Machine-learning estimates, not calculations

ML-estimated HSE06 predicts that a nearest-neighbor pair of an extra, interstitial Fe atom and Be on the Si site in zinc-blende SiGe (an ordered alloy) (remark: shallow levels aren't counted) has a position of the 0/-1 level above the VBM of 0.18 eV.
ML-predicted HSE06 gives the first-neighbour pair formed by Si occupying one Ga site and the Li_i defect in zinc-blende GaP (remark: shallow levels aren't counted) a transition level above valence band (+2/0) of 2.11 eV.
ML-predicted HSE06 predicts that interstitial copper beside a C_Al substitution in α-Al2O3 (remark: shallow levels aren't counted) has a 0/-2 ionization level above the VBM of 5.49 eV.
surrogate HSE06 gives Mo substituting for W next to a Ti atom occupying a W site in 2H-WS2 (P63/mmc) (remark: shallow levels aren't counted) a ε(-1/-2) above the valence band maximum of 0.7 eV.
ML-HSE06 predicts that a nearest-neighbor pair of a vacancy on the nitrogen site and a beryllium atom occupying a silicon site in β-Si3N4 (remark: shallow levels aren't counted) has a E(-2/-3) − E_VBM of 5.07 eV.
ML-estimated HSE06 gives the Mg-on-Hf substitution directly beside Cr at an interstitial site in monoclinic HfO2 (remark: shallow levels aren't counted) a +2/+1 thermodynamic level (from VBM) of 1.8 eV.
surrogate HSE06 gives a nearest-neighbor pair of a C interstitial and As in place of one N atom in wurtzite AlN (remark: shallow levels aren't counted) a ε(+4/+2) above the valence band maximum of 0.74 eV.
ML-estimated HSE06 predicts that a silicon atom occupying a boron site next to a Zr_B substitution in c-BAs (remark: shallow levels aren't counted) has a transition level above valence band (+2/+1) of 1.69 eV.
surrogate HSE06 predicts that the Mg_C-Mn_i pair in cubic diamond (C) (remark: shallow levels aren't counted) has a 0/-1 charge-state transition energy above the VBM of 3.64 eV.
ML-predicted HSE06 gives the 1NN complex of Ga substituting for Ge with the Zn-on-Ge substitution in diamond-cubic Ge (Fd-3m) (remark: shallow levels aren't counted) a (-2/-3) level measured from the valence band maximum of 0.5 eV.
estimated HSE06 predicts that the O_S substitutional defect next to the Ag-on-Mo substitution in bulk 2H-MoS2 (remark: shallow levels aren't counted) has a -1/-2 level relative to the VBM of 0.94 eV.
ML-predicted HSE06 gives the nearest-neighbour pair of Ge at a site normally held by Si and the Si vacancy in Si2N2O (Cmc21) (remark: shallow levels aren't counted) a (0/-2) level measured from the valence band maximum of 2.64 eV.